# Machine-learning estimates for materials that may not exist

[an ML model of a dielectric-dependent hybrid+SOC] junction between β-(In0.125Ga0.875)2O3 and β-AlIn0.25Ga0.75O3 (substrate: β-Al1.25Ga0.75O3(010)) (remark: this method failed a lab check): conduction-band offset (β-AlIn0.25Ga0.75O3 minus β-In0.25Ga1.75O3) = 0.92 eV
[ML-DFT-r2SCAN] tetragonal PuScHfRu3 (P4mm): intrinsic resistivity at 300 K = 14.3 uOhm cm
[ML-r2SCAN with HSE06 band edges] ScSe contact on GaN (0001) (remark: this method failed a lab check): Schottky barrier Φn = 0.80 eV
[ML-DFT-r2SCAN] cubic rhodium (Fm-3m), dilute Ge solute: impurity solution energy relative to its pure element = -0.80 eV
[ML-DFT-PBEsol] (10-11) trigonal ScSnO3 surface (P-31m): E_surf = 0.84 J/m²
[ML-DFT-r2SCAN] keutschite (AgCu2AsS4): directionally averaged lattice thermal conductivity κl at 300 K for a monoisotopic composition (Peierls–Boltzmann equation, r2SCAN) = 1.22 W/(m·K)
[ML-DFT-r2SCAN] triclinic Rb4BeO3 (P-1): formation energy per atom = -1.62 eV/atom
[ML-DFT-r2SCAN] crystalline Zr3Mo–a-HfO2 interface, with 7 O/nm² at the interface (remark: a learned potential made the glass): unrelaxed work of adhesion = 3.17 J/m²
[ML-DFT-r2SCAN] Si53B27Ta20 glass (remark: a learned potential made the glass; the modulus is about 15% above a fully relaxed glass's): elastic modulus = 146 GPa
[ML-r2SCAN+D3] Te62As21Si9Se8 glass (remark: a learned potential made the glass): energy of formation (E_form) = 0.06 eV/atom
[ML-DFT-r2SCAN] Zr2Sc4Sn3O2 (I4/mmm): plasma energy = 2.44 eV
[ML-DFT-PBEsol] (101) orthorhombic Lu3SnSe2 surface (Immm): workfunction = 3.11 eV